Sn [I41/amd], dilute Re solute by ML-r²SCAN => heat of solution ΔH_sol from the pure element 2.63 eV